Estimates, from a fitted model

ML-estimated elastic constant C13 [GPa]:
Al3Gd = 45.4
F2 (P63/mmc) = 2.27
Mo5GeC2 = 193
InCd2TlTe2S2 = 22.6